{"formula": "Cs₃Fe₂F₇", "sg": "C2/c, No. 15", "xc": "ML-r2SCAN+U", "shear modulus G [GPa]": 17.6}
{"formula": "SrWON₂", "sg": "Cc, No. 9", "xc": "ML-DFT-r2SCAN", "shear modulus G [GPa]": 73}
{"formula": "Sr₉Al₁₃Zn₉Ge₄Ru₂", "sg": "P4̄m2, No. 115", "xc": "ML-DFT-r2SCAN", "shear modulus G [GPa]": 36.1}
{"formula": "potassium trithiostannate", "sg": "C2/m, No. 12", "xc": "ML-r2SCAN+rVV10", "shear modulus G [GPa]": 11.6}